Q: What does ML-r2SCAN+rVV10 with HSE06 band edges give for the C_S defect in As2S3 in P2_1/c (remark: further charges may be stable)?
A: The acceptor ionization energy (0/-1) is 1.54 eV.

Task: estimate the ML-r2SCAN with HSE06 band edges result for the Ca_Zn defect in ZnCa2SiSe4 in Pmn2_1 (remark: further charges may be stable).
Answer: acceptor ionization energy (0/-1) 1.93 eV

Task: estimate the ML-r2SCAN with HSE06 band edges result for the Zn_Se defect in Zn2MgSe3 in Imm2 (remark: further charges may be stable).
Answer: acceptor ionization energy (0/-1) 2.47 eV

Task: estimate the ML-r2SCAN with HSE06 band edges result for the vanadium self-interstitial in V4Ga2O9 in P-3c1 (remark: further charges may be stable).
Answer: acceptor ionization energy (0/-1) 2.34 eV

Task: estimate the ML-HSE06 hybrid DFT result for Sn vacancy in Zn7Sn3SO12 in C2/c (remark: further charges may be stable).
Answer: acceptor ionization energy (0/-1) 1.36 eV

Task: estimate the ML-DD-RSH-CAM result for the V_Se defect in In2SrBaSe5 in Pbca (remark: further charges may be stable).
Answer: acceptor ionization energy (0/-1) 2.44 eV

Q: What does ML-HSE06 hybrid DFT give for the F_O defect in BiYO4 in P2/c (remark: further charges may be stable)?
A: The acceptor ionization energy (0/-1) is 1.99 eV.

Task: estimate the ML-r2SCAN with HSE06 band edges result for the Mn_Sr defect in SrSi7P10 in P1 (remark: further charges may be stable).
Answer: acceptor ionization energy (0/-1) 1.09 eV

Q: What does ML-r2SCAN with HSE06 band edges give for the Li_Sr defect in cubic perovskite SrSiO3 (remark: further charges may be stable)?
A: The acceptor ionization energy (0/-1) is 0.63 eV.

Q: What does ML-r2SCAN+rVV10 with HSE06 band edges give for the In_Sn defect in SnBa5Te6 in C2/m (remark: further charges may be stable)?
A: The acceptor ionization energy (0/-1) is 0.96 eV.

Task: estimate the ML-DD-RSH-CAM result for the C_O defect in PtMgLu2O6 in P2_1/c (remark: further charges may be stable).
Answer: acceptor ionization energy (0/-1) 3.21 eV

Q: What does ML-HSE06 hybrid DFT give for the Cs_Sb defect in Cd2RbCsSb2 in P-3m1 (remark: further charges may be stable)?
A: The acceptor ionization energy (0/-1) is 0.45 eV.

Q: What does ML-r2SCAN+rVV10 with HSE06 band edges give for Ga on Ge's site in Ca2AlGeP in P21/m (remark: further charges may be stable)?
A: The acceptor ionization energy (0/-1) is 0.15 eV.

Q: What does ML-HSE06 hybrid DFT give for the Nb_Zr defect in ZrO2 in Pbca (remark: further charges may be stable)?
A: The acceptor ionization energy (0/-1) is 4.39 eV.

Q: What does ML-r2SCAN with HSE06 band edges give for the Sn_Bi defect in BiAgSCl2 in Cmcm (remark: further charges may be stable)?
A: The acceptor ionization energy (0/-1) is 0.22 eV.

Task: estimate the ML-DD-RSH-CAM result for the V_Te defect in SbAlZnSiTe4 in P2_1/c (remark: further charges may be stable).
Answer: acceptor ionization energy (0/-1) 1.07 eV

Task: estimate the ML-HSE06 hybrid DFT result for Al on Si's site in Si2N2O in Cmc21 (remark: further charges may be stable).
Answer: acceptor ionization energy (0/-1) 0.76 eV

Task: estimate the ML-r2SCAN with HSE06 band edges result for the As_Al defect in Al2GaAs3 in Cc (remark: further charges may be stable).
Answer: acceptor ionization energy (0/-1) 2.00 eV

Task: estimate the ML-r2SCAN with HSE06 band edges result for the N_S defect in Na2S in Fm-3m (remark: further charges may be stable).
Answer: acceptor ionization energy (0/-1) 2.76 eV

Q: What does ML-r2SCAN with HSE06 band edges give for the Rh_Na defect in RhNaO2 in R-3m (remark: further charges may be stable)?
A: The acceptor ionization energy (0/-1) is 2.33 eV.

Task: estimate the ML-DD-RSH-CAM result for C on P's site in Zn7P10 in Fdd2 (remark: further charges may be stable).
Answer: acceptor ionization energy (0/-1) 0.28 eV

Q: What does ML-HSE06 hybrid DFT give for the F_O defect in YBa2SbO6 in Fm-3m (remark: further charges may be stable)?
A: The acceptor ionization energy (0/-1) is 4.33 eV.

Q: What does ML-r2SCAN with HSE06 band edges give for the Si_As defect in Co5Ta4As5 in I-4 (remark: further charges may be stable)?
A: The acceptor ionization energy (0/-1) is 0.98 eV.

Task: estimate the ML-HSE06 hybrid DFT result for Zr on Dy's site in DyBi2O4I in P4/mmm (remark: further charges may be stable; 4f levels left out).
Answer: acceptor ionization energy (0/-1) 2.61 eV